β-Al0.75Ga1.25O3/β-Al1.25Ga0.75O3 on β-In0.25Ga1.75O3(001)
functional: an ML model of a dielectric-dependent hybrid+SOC
remark: this method failed a lab check
conduction band offset of β-Al1.25Ga0.75O3 with respect to β-Al0.75Ga1.25O3: 0.44 eV